Rough figures, taken from calculations and perturbed at random.

In the case of As_Si in the film at the a-Ti₀.₅₀Si₀.₅₀/Si interface (sample 11, site 7, neighbors: 5 Ti, 3 Si), the ΔΦ_Bn from approximate HSE06 + spin-orbit coupling is about -0.06 eV.
Applied to S for Si in plane 1 (site 3, with 2 Ti, 2 Ge and 1 Si as neighbours) at a contact of amorphous Ti0.50(Si,Ge)0.50 on Si0.5Ge0.5, wide sample 3, approximate HSE06 + spin-orbit coupling gives the ΔΦ_Bn as about 0.07 eV.
The approximate r2SCAN meta-GGA data give the lowest obtained energy ΔE_min at 4.37 Å defect spacing and charge -2, measured from the closest-pair configuration for an aluminum-site vacancy next to zirconium substituting for aluminum in wurtzite AlN (P6₃mc) as about 1.2 eV.
Turning to germanium substituting for indium next to fluorine substituting for oxygen in bixbyite In₂O₃, the approximate r2SCAN meta-GGA lowest obtained energy ΔE_min at 4.34 Å defect spacing and charge +2, measured from the closest-pair configuration amounts to 0.0 eV.
The approximate r2SCAN meta-GGA value of the lowest obtained energy ΔE_min at 4.4 Å defect spacing and charge -1, measured from the closest-pair configuration for a silicon-on-carbon antisite defect next to aluminum substituting for silicon in 4H-SiC is about -0.7 eV.
What does approximate r2SCAN+rVV10 with HSE06 band edges give for the valence band step from the substrate to the film of P4/nmm BaZrN2(001) on Pm-3m BaZrO3(100)? 2.01 eV.
The approximate r2SCAN meta-GGA energy of the highest-lying transition state in which the impurity atom moves for sulfur-vacancy-assisted migration of sulfur-site nitrogen in zinc blende ZnS (q = -1) (remark: The lowest form's or the saddle's largest moves, in the smaller cell and then in HSE06, add up to over 0.8 Å, so HSE06's value is less sure) is 2.96 eV.
For C in Mo at 500 K, the free energy change per solute atom on segregation from the bulk to grain boundaries at the approximate r2SCAN meta-GGA level of theory is about -2.0 eV.
For the lowest obtained energy ΔE_min at 2.72 Å defect spacing and charge +2, measured from the closest-pair configuration for fluorine substituting for oxygen next to boron substituting for beryllium in wurtzite BeO (remark: B_Be–F_O can rearrange into a lower defect), the approximate r2SCAN meta-GGA value is about -0.35 eV.
Next is nitrogen-vacancy-assisted migration of nitrogen-site phosphorus in zinc blende BN (q = +1), where approximate HSE06 hybrid DFT puts the energy of the highest-lying transition state in which the impurity atom moves at about 5.01 eV.
Property: E_b ((C(O)–Hᵢ)⁻³ from C(O)⁻² + Hᵢ⁻¹, positive = bound); system: C on O's site next to interstitial H in monoclinic ZrO2 (P21/c); approximate r2SCAN meta-GGA value: about -0.07 eV.
The approximate HSE06 hybrid DFT functional places the ε(+2/0) − E_v for tellurium substituting for phosphorus next to silicon substituting for gallium in zinc blende GaP at about 0.94 eV.
Approximate r2SCAN meta-GGA predicts the change in the band offsets of GaAs relative to Ge for Si_Ge at the GaAs/Ge(001) heterointerface (1.55 × 10¹⁴ atoms per square centimeter) to be -0.04 eV.
